# Predictions of a model fitted to DFT

Compound	Symmetry	System	Theory	Remark	Result
MoSbO5(0001) slab	R-3m, no. 166	-	ML-r2SCAN meta-GGA	-	work function 6.1 eV
a-Y–Al–Hf–O (17.5 at.% Y, 16.4 at.% Al, 5.1 at.% Hf and 61 at.% O)	-	-	ML-r2SCAN with HSE06's shift	a learned potential made the glass; this method failed a lab check	predicted Tauc gap 5.7 eV
IrNi7GaZn3	Pmm2, no. 25	-	ML-r2SCAN meta-GGA	-	formation energy -0.2 eV/atom
LaTi2SiSn3Rh2(10-11) slab	P-6m2, no. 187	-	ML-r2SCAN+rVV10	-	work function 3.9 eV
NiNb2O10Se2	P-1, no. 2	-	ML-r2SCAN+U	-	bulk modulus 73 GPa
a-Te–Bi–Ge–O (14.1 at.% Te, 10.9 at.% Bi, 10.2 at.% Ge and 64.9 at.% O)	-	-	ML-r2SCAN meta-GGA	a learned potential made the glass	static dielectric constant 18
PdCoO2/AlP(110) Schottky junction	-	-	ML-r2SCAN meta-GGA	-	interface energy -3.2 J/m²
In0.125Ga0.875As0.6875P0.3125/GaAs0.3125P0.6875 on GaP(001)	-	-	ML-HSE06 + SOC	this method failed a lab check	electron barrier from the first layer into the second 0.1 eV
Ga2MnBa4O6F4	Cmce, no. 64	-	ML-r2SCAN meta-GGA	-	electron effective mass 0.5 m_e
ZnP2	Pna21, no. 33	P vacancy	ML-DD-RSH-CAM	further charges may be stable	transition level above valence band (0/-1) 1.3 eV
CoGe2	Fddd	(131) surface	an ML model of the study of adsorption in HSE06+D4 (starting from r2SCAN's structures)	-	adsorption energy of CH3 by HSE06+D4 0.5 eV
Ag2Al2SeS3	C2	S on Al's site	ML-r2SCAN with HSE06 band edges	further charges may be stable	transition level above valence band (0/-1) 1.2 eV
interface of In0.6875Al0.3125As0.875P0.125 with In0.4375Al0.5625As0.5Sb0.5 on InAs(001)	-	-	ML-HSE06 + SOC	this method failed a lab check	electron barrier from the first layer into the second 0.5 eV
IrSbTm	P213, no. 198	neutral Tm vacancy, Tm-rich growth conditions	ML-r2SCAN+rVV10	-	formation energy 4.4 eV
NdAl2SiBi3	P2/m, no. 10	-	ML-r2SCAN+rVV10	-	formation energy -0.3 eV/atom
Ir2Os2Mo(10-11) slab	R-3m, no. 166	-	ML-r2SCAN meta-GGA	-	surface energy 3.1 J/m2
a-Hf–Sc–O–N (32.7 at.% Hf, 4.5 at.% Sc, 44.6 at.% O and 18.2 at.% N)	-	-	ML-r2SCAN with HSE06's shift	a learned potential made the glass; this method failed a lab check	predicted Tauc gap 3.7 eV
Hf3Mn2Ni5N10	Pnma	neutral N vacancy, N-rich	ML-r2SCAN meta-GGA	-	formation energy 0.3 eV
Hf2GdRb3O4N2	C2/m, no. 12	temperature: 300	ML-r2SCAN meta-GGA	-	mean lattice thermal conductivity with one isotope of each element at 300 K by the Boltzmann equation in r2SCAN 5 W/(m K)
SrMgF4	Cmc21	interstitial F	ML-HSE06 hybrid DFT	further charges may be stable	transition level above valence band (0/-1) 2.1 eV
Cd2Ba3As4	C2/m, no. 12	-	ML-r2SCAN+rVV10	without LO-TO splitting	highest zone-center phonon 221 cm-1
Hf4CN3	R-3m	-	ML-r2SCAN, from the Fermi surface	-	mean plasma frequency 7.3 eV
InAl(PO4)2	C2/m	-	ML-r2SCAN meta-GGA	-	predicted band gap 4.0 eV
TaSbO4(010) slab	Pc, no. 7	-	ML-r2SCAN+rVV10	-	surface energy 1.0 J/m2
tetragonal WSi2(001) deposited on sillenite Bi12GeO20(100), lattice match 2	-	-	ML-r2SCAN+rVV10	this method failed a lab check	work of separation 2.0 J/m²
SiH3Cl	Pnma, no. 62	-	ML-HSE06 hybrid DFT	-	predicted band gap 6.3 eV
Zn3K2F8	C2/m, no. 12	K-on-Zn antisite defect	ML-r2SCAN with HSE06 band edges	further charges may be stable	transition level above valence band (+1/0) 0.9 eV
Bi(0001) on CaO(001)	-	-	ML-r2SCAN+rVV10 with HSE06 band edges	-	electron barrier 3.6 eV
amorphous SiO2/HfO2 with an oxide layer of 50% In and 50% Tm	-	-	ML-r2SCAN meta-GGA	a learned potential made the glass; this method failed a lab check; the HfO2 is largely crystalline	threshold shift -0.17 V
BiAg2KTeSe2	P213, no. 198	-	ML-r2SCAN meta-GGA	-	formation energy -0.5 eV/atom
interface of Ga0.6875In0.3125P with AlSb0.125As0.875 on GaAs(001)	-	-	ML-HSE06 + SOC	this method failed a lab check	electron barrier from the first layer into the second -0.2 eV
AlAs0.125Sb0.875/InP on GaSb(001)	-	-	ML-HSE06 + SOC	this method failed a lab check	hole barrier from the first layer into the second 0.4 eV